Estimates for ideal, clean interfaces

With ML-r2SCAN+rVV10, we obtain for Pmn21 WTe2(001) on P6/mmm SrPd5(11-21) a work per unit area to separate the interface into two free surfaces of 1.34 J/m^2.
Calculations on cubic Nb3Pt (110) deposited on orthorhombic Pd7Se4 (010) with ML-r2SCAN+rVV10 yield a work per unit area to separate the interface into two free surfaces of 4.36 J/m^2.